However they are worded, all statements below give machine-learned estimates of the named method's results, not calculations or measurements. Some random noise has been added.

In this work, the binding energy for Ag at an interstitial site immediately neighbouring a vacancy left by a missing O atom in HfO2 (P21/c) (remark: all defects neutral) at the estimated HSE06 level is about 2.3 eV.
Applied to interstitial Pd directly beside one Bi atom in place of a host S atom in ZnS (remark: all defects neutral), estimated HSE06 gives the pairwise binding energy as 2.53 eV.
The estimated HSE06 functional places the pair dissociation energy (energy needed to split the neutral pair into isolated neutral defects) for Ti at an interstitial site and Mn at a site normally held by Sn on neighbouring sites in rutile SnO2 at 3.9 eV.
Estimated HSE06 pair binding energy (neutral charge states, negative if unbound) for the nearest-neighbour configuration of interstitial Ti and the Mg-on-Si substitution in SiC (F-43m): 3.5 eV.
For monolayer MoS2 containing a single Mo vacancy and one Be atom in place of a host Mo atom as nearest neighbours, estimated HSE06 gives the binding energy (separated minus paired, all defects neutral) as 1.06 eV.
